# Learned estimates of DFT results for possibly hypothetical materials

formula	symmetry	system	method	remark	result
CdGeAsP	Cc	O-on-P substitution (O<sub>P</sub>), under the most favorable growth conditions for the defect	ML-r2SCAN with HSE06 band edges	further charges may be stable	energy of formation for net charge +1 with the electron chemical potential at the VBM 1.54 eV
Si0.6875Ge0.3125/Si0.9375Ge0.0625 on Ge(001)	-	-	ML-HSE06+SOC	-	predicted E<sub>g</sub>(first layer) 0.56 eV
intermetallic Ni<sub>5</sub>Pt	Cmmm	-	ML-r²SCAN	-	elastic modulus 261 GPa
Y2RhSb	P4/mmm	-	ML-r²SCAN	-	real part of the dielectric function at 633 nm 3.1
Sc3FeSn5	Amm2	-	ML-r²SCAN	-	mean atomic volume 22.2 Å^3/atom
intermetallic Rh<sub>8</sub>Ru<sub>4</sub>Ga	Pmm2	-	ML-r²SCAN	-	product of electrical resistivity ρ and carrier mean free path λ 9.6 ×10⁻¹⁶ Ω m²
LiTl3Zn2Br8	P-3m1	-	ML-r²SCAN	-	ΔE(VB1–VB2) 0.014 eV
Sr<sub>5</sub>As<sub>3</sub>O<sub>12</sub>F	P2<sub>1</sub>	-	ML-r2SCAN+U and HSE06	-	sub-bandgap reflectance 0.0601
yttrium gallium oxide YGa<sub>3</sub>O<sub>6</sub>	P-1	-	ML-r²SCAN	-	energy of zero-point lattice vibrations 69.4 meV atom⁻¹
barium palladium phosphide BaPdP	P4<sub>2</sub>/mmc	-	ML-r²SCAN	-	resistivity scaling figure of merit ρλ for the best axis 15.7 ×10⁻¹⁶ Ω m²
intermetallic VMn<sub>2</sub>Rh<sub>9</sub>	P4/mmm	-	ML-r²SCAN	-	single-crystal elastic constant C33 353 GPa
VOF3	Aem2	-	ML-r2SCAN+rVV10	-	largest gap in the vibrational density of states (VDOS) 179 1/cm
potassium sodium indium sulfide K<sub>4</sub>NaInS<sub>4</sub>	I222	temperature: 300 K	ML-r2SCAN+rVV10	-	median mean free path of heat-carrying phonons 12.8 nm
Bi<sub>3</sub>O<sub>2</sub>S<sub>2</sub>I	I4mm	temperature: 300 K	ML-r²SCAN	-	Wigner coherence term as a percentage of total κ<sub>L</sub> 12.7
intermetallic HfPt<sub>2</sub>Ag	P4/mmm	-	ML-r²SCAN	-	imaginary part of the interband dielectric function at 5 eV 10.9
intermetallic MgZr<sub>2</sub>Sc<sub>20</sub>Cu	I4/mmm	-	ML-r²SCAN	-	spin polarization P of the electric current 0 %
intermetallic MgIrCuAl	F-43m	-	ML-r²SCAN	-	single-crystal elastic constant C11 172 GPa
europium rhodium aluminum silicide EuRhAl<sub>4</sub>Si<sub>2</sub>	P4/mmm	-	ML-r²SCAN	-	volume-normalized absorption cross section of a small nanosphere in water (400–700 nm) 12.6 μm²/μm³
C<sub>22</sub>H<sub>36</sub>CoP<sub>6</sub>O<sub>12</sub>	P-1	-	ML-r2SCAN+rVV10	-	net magnetic moment μ 0.031 μ_B/atom
WO<sub>2</sub>Cl<sub>2</sub>	Cmcm	temperature: 300 K	ML-r2SCAN+rVV10	-	median lifetime of the phonons responsible for heat conduction 3.70 ps
bismuth lutetium oxide BiLuO<sub>3</sub>	R3c	-	ML-r²SCAN	-	v<sub>m</sub> 2.11 km/s
In<sub>18</sub>Si<sub>2</sub>Ni<sub>5</sub>Ir	P-6m2	-	ML-r²SCAN	-	DOS at the Fermi level 0.372 per eV per atom
intermetallic YMg<sub>5</sub>TiPt<sub>4</sub>	P2<sub>1</sub>/c	-	ML-r²SCAN	-	reflectance at 550 nm 60.3 %
intermetallic Ta<sub>4</sub>V<sub>5</sub>Ru	P4/mmm	-	ML-r²SCAN	-	width of the photon-energy range with hyperbolic dispersion 0.000 eV